Values estimated by a neural network for known or invented materials (not simulated directly):

Ba3LaS4 (P2/c) was studied in ML-r2SCAN+rVV10, where its formation energy equals -2.4 eV per atom. Within ML-r2SCAN+rVV10, glassy Hf0.43Al0.34Zr0.23O1.83 (remark: a learned potential made the glass) is found to have a formation energy of -3.6 eV/atom. glassy Ge26Si10Sn13Te51 was studied in ML-r2SCAN with HSE06's shift (remark: a learned potential made the glass; this method failed a lab check), where its predicted Tauc gap equals 0.5 eV. GeNiSe3 (C2/m) was studied in ML-r2SCAN+rVV10, where its mean electron effective mass equals 0.5 electron masses. Within ML-r²SCAN, lead barium uranium oxide (Pb2BaUO6) (P2_1/c) is found to have a shear modulus of 27 GPa. Within ML-r²SCAN, Zn2HfF8 (C2/m) is found to have a hole mass of 3 m_e. Within ML-DD-RSH-CAM, a Ta interstitial (Ta_i) in La3O26Si4Ta3 (P2/c) (remark: further charges may be stable) is found to have a transition level above valence band (0/-1) of 5.6 eV. A (10-1) slab of sodium plutonium oxide (Na5PuO6) (C2/m) (from the bulk band edges) was studied in ML-r2SCAN+U, where its ionization potential equals 5.0 eV. Within ML-r2SCAN+rVV10 with HSE06 band edges, Fm-3m KI(100) on I-42d CuInS2(110) is found to have a valence offset (film less substrate) of -1.4 eV. Within ML-r2SCAN with HSE06 band edges, Cr/ZnO (000-1) (remark: this method failed a lab check) is found to have an electron barrier of -0.1 eV. Within ML-r2SCAN with HSE06 band edges, a C substitutional on O (C_O) in cubic O2Zn (remark: further charges may be stable) is found to have a transition level above valence band (0/-1) of 2.8 eV. Within ML-HSE, strontium nickel tin oxide (Sr3Ni9SnO18) (C2) is found to have a predicted band gap of 1.9 eV.